# ML estimates for real and hypothetical materials

With ML-r²SCAN shifted to the HSE06 gap, we obtain for SbO2 (#88) a static electronic birefringence of 0.044. Calculations on C12H8CdI2N2 (C2/c) with ML-r²SCAN+rVV10 shifted to the HSE06 gap yield a static electronic birefringence of 0.38. With ML-r²SCAN+rVV10 shifted to the HSE06 gap, we obtain for Rb2PuAt2Br4 (#139) a static electronic birefringence of 0.181. Calculations on Ca2MoO5 (#15) with ML-r²SCAN shifted to the HSE06 gap yield a static electronic birefringence of 0.101. Calculations on N7H8S (#4) with ML-r²SCAN+rVV10 shifted to the HSE06 gap yield a static electronic birefringence of 0.153. Calculations on Sr2InRh3O8 (#160) with ML-r²SCAN shifted to the HSE06 gap yield a static electronic birefringence of 0.194. With ML-r²SCAN shifted to the HSE06 gap + SOC, we obtain for CdH3SBr3 (#6) a static electronic birefringence of 0.077. Calculations on Sr6HoGa(CO3)6 (#148) with ML-r²SCAN shifted to the HSE06 gap yield a static electronic birefringence of 0.049. With ML-r²SCAN shifted to the HSE06 gap, we obtain for Na2RuO4 (#62) a static electronic birefringence of 0.071. Calculations on Na2CdAgICl4 (#74) with ML-r²SCAN shifted to the HSE06 gap yield a static electronic birefringence of 0.036. With ML-r²SCAN+U shifted to the HSE06 gap, we obtain for Na2WF6 (#136) a static electronic birefringence of 0.0171. Calculations on Cs3ClF6 (#71) with ML-r²SCAN shifted to the HSE06 gap yield a static electronic birefringence of 0.178. Calculations on Zn2NdInSe5 (#36) with ML-r²SCAN+rVV10 shifted to the HSE06 gap yield a static electronic birefringence of 0.062. With ML-r²SCAN shifted to the HSE06 gap, we obtain for CsAcCl4 (P4/mmm) a static electronic birefringence of 0.0129. Calculations on Ca4MnB6F28 (#4) with ML-r²SCAN shifted to the HSE06 gap yield a static electronic birefringence of 0.0045. With ML-r²SCAN shifted to the HSE06 gap, we obtain for Y2TiS5 (#63) a static electronic birefringence of 0.158. With ML-r²SCAN shifted to the HSE06 gap, we obtain for Ba4Nb3F23 (#9) a static electronic birefringence of 0.0186. With ML-r²SCAN shifted to the HSE06 gap, we obtain for K2Rb2OsS6 (#167) a static electronic birefringence of 0.164. Calculations on CsInPtTe2 (#44) with ML-r²SCAN+rVV10 shifted to the HSE06 gap yield a static electronic birefringence of 0.47. Calculations on As6H8O4 (P1) with ML-r²SCAN+rVV10 shifted to the HSE06 gap yield a static electronic birefringence of 0.229. Calculations on alpha′-AlH3 with ML-r²SCAN shifted to the HSE06 gap yield a static electronic birefringence of 0.037. Calculations on NiMn2(VO4)2 (#148) with ML-r²SCAN+U shifted to the HSE06 gap yield a static electronic birefringence of 0.053. With ML-r²SCAN+rVV10 shifted to the HSE06 gap, we obtain for RbCoCl3 (#11) a static electronic birefringence of 0.0256. With ML-r²SCAN+rVV10 shifted to the HSE06 gap, we obtain for C14H8CuF4N4O4 (P-1) a static electronic birefringence of 0.31.